These calculated values have been blurred a little, so none is exact

formula  space group  system  theory  remark  result
theta-Al2O3  -  complex of Hf replacing Al and Hf replacing Al  approximate HSE  the host may rearrange around Hf_Al–Hf_Al(-1)  transition level above valence band (0/-1) 5.3 eV
HfZrO4  Pc  complex of F replacing O and Al replacing Zr, an ordered alloy  approximate HSE  -  transition level above valence band (+1/0) 0.72 eV
monoclinic HfO2  -  complex of Y replacing Hf and Ca replacing Hf  approximate HSE  the host may rearrange around Ca_Hf–Y_Hf(-1)  transition level above valence band (-1/-3) 1.69 eV
monoclinic ZrO2  P21/c  Ga on Zr's site next to N on O's site  approximate HSE  -  transition level above valence band (+4/+3) 0.77 eV